Calculated results with some random noise added

Formula	Space group	Case	Functional	Result
polar orthorhombic HfO2	Pca21	Sr occupying one Hf site next to Ta occupying one Hf site	approximate HSE06	pair binding energy for a Fermi level at mid-gap 0.38 eV
4H-SiC	-	substitutional B on the Si sublattice next to F substituting for C	approximate HSE06	binding energy of the neutral pair 4.49 eV
wurtzite GaN	P63mc	single Si atom replacing Ga with As on the N sublattice as its nearest neighbour	approximate HSE06	binding energy (Fermi level at the valence band's top) -0.35 eV
monoclinic ZrO2	P21/c	La on Zr's site next to Si on Zr's site	approximate HSE06	binding energy, neutral complex from neutral partners 1.47 eV
α-Al2O3	-	O vacancy paired with interstitial H	approximate HSE06	binding energy when E_F lies at the valence band's top -0.16 eV